Estimates for ideal, clean interfaces

TaNi2(001) (I4/mmm) grown on calcium hydride bromide (001) (P4/nmm) was studied in surrogate r2SCAN+rVV10 (remark: this method failed a lab check: work of separation), where its work of separation per unit area equals 0.36 J/m2.
ruthenium aluminide (111) (Pm-3m) grown on tantalum nitride (100) (Fm-3m) was studied in surrogate r2SCAN+rVV10, where its work of separation per unit area equals 4.08 J/m2.
Within surrogate r2SCAN+rVV10, thallium fluoride (100) (Pbcm) grown on gadolinium scandate (100) (Pnma) is found to have a work of separation per unit area of 0.61 J/m2.
barium titanate (100) (Amm2) grown on barium antimonate (11-20) (P-31m) was studied in surrogate r2SCAN+rVV10, where its work of separation per unit area equals 1.1 J/m2.